# A fitted model's guesses for known or invented materials

With ML-r2SCAN meta-GGA, we obtain for Y6PtSn2S3 (C2/m, monoclinic) a lowest plasma frequency of 1.8 eV.
With ML-r2SCAN meta-GGA, we obtain for OsTiPtSi2 (C2/m, monoclinic) a lowest plasma frequency of 1.8 eV.
Calculations on Ti6Mn3Zn10Ni8Au29 (Pnma, orthorhombic) with ML-r2SCAN meta-GGA yield a lowest plasma frequency of 2.3 eV.
With ML-r2SCAN meta-GGA, we obtain for Sc4RhPd2C (R-3m, rhombohedral) a lowest plasma frequency of 4.2 eV.